- melt-quenched amorphous Ti0.44La0.36Al0.2O1.72: ML-r2SCAN with HSE06's shift (remark: a learned potential made the glass; this method failed a lab check) estimated Tauc band gap 4.51 eV
- melt-quenched amorphous Si0.82B0.18OxNy (N/(N+O) = 0.44): ML-r2SCAN+rVV10 (remark: a learned potential made the glass) mass density ρm 2.51 g cm⁻³